# Values estimated by a neural network for real and hypothetical materials (not calculations)

- amorphous S55Se21As14Ga10: ML-r2SCAN+D3 (remark: a learned potential made the glass) energy of formation per atom -0.11 eV per atom
- amorphous BaO-SiO2 (molar ratio 58:42): ML-r2SCAN with HSE06's shift (remark: a learned potential made the glass; this method failed a lab check) predicted Tauc band gap 5.43 eV